ML estimates

## amorphous Lu₂O₃ in contact with 4H-SiC
ML-r2SCAN with hybrid band edges results
remark: a learned potential made the glass; this method failed a lab check
electron barrier: -0.1 eV